Crystal  Space group  Case  Functional  Result
HfZr2NiN  Cmm2  -  ML-DFT-r2SCAN  enthalpy of formation -1.03 eV/atom
Bi  R-3m  dilute Nb solute  ML-r2SCAN+rVV10  heat of solution with respect to the pure elemental solute 2.59 eV